{"formula": "InₓAl₁₋ₓAs (x = 0.5)/Al₀.₇₅Ga₀.₂₅As₀.₆₈₇₅Sb₀.₃₁₂₅ heterostructure, strained to InP (001)", "xc": "ML-HSE06 with spin–orbit coupling", "remark": "this method failed a lab check", "conduction band discontinuity ΔE_c (positive if higher in Al₀.₇₅Ga₀.₂₅As₀.₆₈₇₅Sb₀.₃₁₂₅) [eV]": 0.37}
{"formula": "Al0.0625Ga0.9375As/In0.125Ga0.875As0.375P0.625 on GaAs(001)", "xc": "ML-HSE06 with spin–orbit coupling", "remark": "this method failed a lab check", "conduction band discontinuity ΔE_c (positive if higher in In₀.₁₂₅Ga₀.₈₇₅As₀.₃₇₅P₀.₆₂₅) [eV]": 0.18}
{"formula": "Hg0.625Mg0.375Te/CdTe on Zn0.125Mg0.875Te(001)", "xc": "ML-HSE06 with spin–orbit coupling", "remark": "this method failed a lab check", "conduction band discontinuity ΔE_c (positive if higher in CdTe) [eV]": 0.44}
{"formula": "InₓGa₁₋ₓAs (x = 0.5)/In₀.₁₂₅Al₀.₁₈₇₅Ga₀.₆₈₇₅As heterostructure, strained to GaAs (001)", "xc": "ML-HSE06 with spin–orbit coupling", "remark": "this method failed a lab check", "conduction band discontinuity ΔE_c (positive if higher in In₀.₁₂₅Al₀.₁₈₇₅Ga₀.₆₈₇₅As) [eV]": 0.39}